1. Ba5SrMg2Ge4O16 (C2/m): ML-r2SCAN ΔE_f -2.70 eV/atom
2. TaNb2Ir8 (C2): ML-r2SCAN ΔE_f -0.62 eV/atom